These calculated values have been blurred a little, so none is exact

Q: What does approximate r2SCAN give for N migration by the interstitial mechanism in ZnTe in F-43m (zinc-blende, charge -1) (remark: The final single points moved r2SCAN's barrier by +0.13 eV, so it depends on the k-points, or on which electronic state a run finds)?
A: The migration barrier (in all three dimensions) is 0.54 eV.

Q: What does approximate HSE06 give for the (Vac(C)–N(C)) defect complex in 4H-SiC?
A: The binding energy (positive if they attract) (N_C(+1) + v_C(+2) → N_C–v_C(+3)) is -0.46 eV.

Task: estimate the approximate HSE06 result for Hf migration by the interstitial mechanism in YF3 in Pnma (orthorhombic, charge +4) (remark: The lowest form's or the saddle's largest moves, in the smaller cell and then in HSE06, add up to over 0.8 Å, so HSE06's value is less sure).
Answer: migration barrier (along [0 1 0]) 1.67 eV

Q: What does approximate HSE06 give for the (Si(Ge)–P(Ge)) defect complex in Ge?
A: The binding energy (positive if they attract) (P_Ge(+1) + Si_Ge(0) → P_Ge–Si_Ge(+1)) is -0.2 eV.

Q: What does approximate HSE06 give for the (Sn(Ga)–S(O)) defect complex in monoclinic Ga2O3?
A: The binding energy (positive if they attract) (S_O(+2) + Sn_Ga(+1) → S_O–Sn_Ga(+3)) is -1.03 eV.

Q: What does approximate HSE06 give for the (Mn(Ga)–Li(Ga)) defect complex in GaN (gallium nitride)?
A: The binding energy (positive if they attract) (Li_Ga(-2) + Mn_Ga(0) → Li_Ga–Mn_Ga(-2)) is 1.12 eV.

Task: estimate the approximate HSE06 result for migration of the Br interstitial in hexagonal BN (charge state +1).
Answer: migration barrier (within the (0 0 1) plane) 0.2 eV

Q: What does approximate HSE06 give for the (Te(Si)–S(Si)) defect complex in Si?
A: The transition level above valence band (+1/0) is 0.82 eV.

Task: estimate the approximate HSE06 result for C(O) in rutile SnO2 in P42/mnm, no. 136 (remark: C_O(+6) may not be converged; C_O(+4) may not be converged; the host may rearrange around C_O(+4); the host may rearrange around C_O(+6)).
Answer: transition level above valence band (+6/+4) 1.57 eV

Task: estimate the approximate HSE06 result for Ta on Hf's site in HfZrO4 in Pc (an ordered alloy) (remark: some electrons of Ta_Hf(-3) may be the host's own; some electrons of Ta_Hf(-4) may be the host's own).
Answer: transition level above valence band (-3/-4) 5.55 eV

Q: What does approximate HSE06 give for La on Hf's site next to Ta on Hf's site in monoclinic HfO2 in P21/c?
A: The binding energy (positive if they attract) (La_Hf(-1) + Ta_Hf(-1) → La_Hf–Ta_Hf(-2)) is -0.19 eV.

Task: estimate the approximate HSE06 result for migration of the La interstitial in zircon-type HfSiO4 (charge state +3).
Answer: migration barrier (along [0 0 1]) 1.94 eV